Machine-learning estimates, not calculations

Calculations on Ca substituting for Hf paired with an extra, interstitial N atom in monoclinic HfO2 with ML-estimated HSE06 yield a binding energy (positive if they attract) (Ca_Hf(-2) + N_i(-3) → Ca_Hf–N_i(-5)) of -0.92 eV.
Calculations on Si on C's site next to interstitial Li in 4H-SiC with surrogate HSE06 (remark: shallow levels aren't counted) yield a transition level for +1/-1 relative to the VBM of 3.02 eV.